Machine-learning estimates, not calculations

2H-WSe2 [P63/mmc], Ba on W's site next to Hf on W's site by ML-predicted HSE06 (remark: shallow levels aren't counted) -> 0/-1 transition level relative to the CBM (downward) 1.13 eV
orthorhombic Si2N2O, complex of Cl on the N sublattice and an extra Fe atom between lattice sites at nearest-neighbour separation by ML-predicted HSE06 (remark: shallow levels aren't counted) -> ε(+2/0) measured down from the conduction band edge 3.26 eV
InGaZnO4 [P2/m], Zn occupying one O site with the Ga monovacancy as its nearest neighbour, an ordered alloy by ML-HSE06 (remark: shallow levels aren't counted) -> energy of the +4/+3 transition below the conduction band bottom 2.95 eV
4H-SiC, S substituting for C paired with the Re-on-C substitution at nearest-neighbour distance by surrogate HSE06 (remark: shallow levels aren't counted) -> ε(+1/0) measured down from the conduction band edge 0.31 eV
HfZrO4 [Pc], N_i defect with the Si-on-Zr substitution as its nearest neighbour, an ordered alloy by surrogate HSE06 (remark: shallow levels aren't counted) -> CBM-referenced depth of ε(+2/+1) 3.32 eV
β-Ga2O3, nearest-neighbour configuration of the C_Ga substitutional defect and C at a site normally held by O by ML-predicted HSE06 (remark: shallow levels aren't counted) -> CBM-referenced depth of ε(0/-1) 0.8 eV
wurtzite AlN, Mo on the Al site paired with a Ti_Al substitution by estimated HSE06 (remark: shallow levels aren't counted) -> 0/-1 thermodynamic level below the CBM 1.11 eV
zircon-type ZrSiO4, nearest-neighbour configuration of the Cd_Zr substitutional defect and a vacancy on the Si sublattice by surrogate HSE06 (remark: shallow levels aren't counted) -> ε(0/-1) measured down from the conduction band edge 5.21 eV
rock-salt MgO, Al at a site normally held by Mg and the As-on-Mg substitution on neighbouring sites by estimated HSE06 (remark: shallow levels aren't counted) -> CBM-referenced depth of ε(0/-2) 0.32 eV
A-La2O3, nearest-neighbour configuration of the Te-on-O substitution and Cu at an interstitial site by estimated HSE06 (remark: shallow levels aren't counted) -> charge transition level (+1/-1) below the conduction band minimum 0.87 eV
monoclinic ZrO2, nearest-neighbour configuration of Ba substituting for Zr and the Sr-on-Zr substitution by ML-predicted HSE06 (remark: shallow levels aren't counted) -> charge transition level (-2/-4) below the conduction band minimum 3 eV
GaP, complex formed by vanadium at an interstitial site and substitutional O on the P site by ML-estimated hybrid DFT (HSE06) (remark: shallow levels aren't counted) -> (0/-1) acceptor level below the conduction band 0.18 eV